Learned estimates of DFT results for possibly hypothetical materials (not calculations).

ML-HSE06 + SOC run on AlxGa1−xN (x = 0.1875)/Mg0.25Cd0.125Zn0.625O heterojunction grown on GaN(10−10) (remark: this method failed a lab check) finished: hole barrier from the first layer into the second = 0.0 eV
ML-HSE06 + SOC run on ZnSe/Zn0.9375Cd0.0625Te on Si0.75Ge0.25(001) (remark: this method failed a lab check) finished: hole barrier from the first layer into the second = -1.2 eV